Estimates, from a fitted model

Columns: ML-estimated band-gap energy [eV]; ML-estimated enthalpy of formation [eV/atom]
K2PdN2 = 1.14 -0.20
CoGeN2 = 1.92 -0.11
In2S2.96O0.04 = 2.09 -0.75
RbCaCl3 (rubidium calcium chloride) = 7.86 -2.6
TbAs2BiSe8 (I41/amd) = 0.97 -0.52
MnInSbO = 0.51 -0.9
Ce0.95Nd0.05O1.9 = 3.22 -3.8
In0.87Ga1.13HgSe4 = 1.75 -0.59
Li2Cd3Se0.8S3.2O12 = 4.72 -1.7
GdCr0.92Ni0.08O3 (Pnma) = 3.17 -3.1
Ba4AgInO6 = 3.00 -2.4
KRhSe2 = 1.18 -0.8
Ni6PbSe2Cl5O8 = 2.83 -1.1
Cd0.98Ca0.02F2 = 6.95 -2.5
Sr2NdNbO6 = 3.88 -3.3
Sm2ZnS4 = 2.69 -1.9
Bi1.9As0.1Te3 = 0.18 -0.15
AsSSb = 1.05 -0.18
Tl1.94K0.06O3 = 2.34 -0.8
Ge0.8Sn0.2O2 = 4.28 -2.0
TaRbTe7As2 = 0.52 -0.35
Lu4Ta2Tl9Sb3S23 = 1.51 -0.9
Er0.92Y0.08Ni0.96Sb = 0.16 -1.0
CsLaSe2O6 = 5.01 -2.0
Sr2NbRhO6 = 1.94 -2.7
Nb3H15C3Se4W3 = 1.84 -0.27
Pt0.45Sn2.55N4 = 1.52 0.03
In0.4Ga0.6AgTe2 = 1.15 -0.31
ZnNa2SnSe4 = 2.05 -0.9
LaCrO4 = 1.24 -2.8
In0.58Ga0.42P = 1.86 -0.42
Sb0.9Bi0.1SCl = 2.09 -0.62